Values estimated by a neural network for possibly hypothetical materials (not simulated directly)

[ML-r2SCAN with HSE06's shift] amorphous La11Te57As19Se13 (remark: a learned potential made the glass; this method failed a lab check): predicted Tauc gap energy ET = 0.83 eV